ML-HSE06 predicts that a neutral O vacancy in Ac3TaAl3RhO13 [P-3m1] (O-rich) has a formation energy of 4.5 eV.
ML-r2SCAN+U gives neutral V<sub>Fe</sub> in orthorhombic ferrous tungstate [Cmmm] (Fe-rich) a formation energy of 2.5 eV.